Estimates, from a fitted model

Columns: ML-estimated stiffness coefficient C11 [GPa]; ML-estimated bulk modulus [gigapascals]; ML-estimated mean atomic volume [Å³]; ML-estimated heat conductivity [W/(m K)]
Au3Ti | 220 165 16.50 22.2
Ti3In | 170 106 18.08 6.9
RbYb3TaV3O15 | 190 99 14.19 2.53
GeC | 400 198 11.92 536
tetragonal CdClF (space group P4/nmm, No. 129) | 100 52 17.79 1.90
Ir0.91Se1.9S0.1 | 190 114 19.17 4.59
Ag0.928Na1.87K0.2GdCl6 | 39 26.9 25.3 0.57
cubic Ir0.03Si0.97Cl4 (space group I-43m, No. 217) | 12 7.0 29.4 1.28
K3ErP2O8 | 100 55 14.62 1.69
Ga0.4Al0.6 | 110 70 17.67 96
DyRu4As12 | 230 136 17.94 3.15
Sn0.69Ni0.31 | 160 98 19.54 47.2
RbMgBr3 | 36 18.4 30.7 0.72
Mg3Al2(SO4)3 | 160 74 12.20 3.01
rhombohedral GaSe0.99S0.01 (space group R3m, No. 160) | 100 32.9 24.2 12.7
Ho2O7Zr2 | 320 169 13.05 1.92
TiCoSe | 220 118 14.55 4.34
Pd0.8Ti0.2 | 250 188 14.62 37.7
LuPSe4 | 75 33.5 25.9 2.12
CsZnF3 | 80 43.3 17.15 2.01
Li3TaGa2O7 | 180 107 10.24 2.44
Al2Zn3Si3O12 | 290 179 9.52 3.86
NaCe2Ti2P3O16 | 170 103 12.88 2.52
hexagonal SiGe5 (space group P-62m, No. 189) | 140 78 22.0 13.6
La2Tb2O7 | 260 148 14.68 2.68
MoBr6 | 17 11.3 30.5 1.07
cubic perovskite RbSrF3 | 90 42.7 20.1 2.33
Ca8Mn2K3F23 | 120 68 14.37 2.23
RbLiSeO4 | 47 25.7 16.65 1.38
Co1.95Ni0.05B | 390 243 8.88 22.8
cubic MgSn (space group Fm-3m, No. 225) | 69 41.5 24.3 66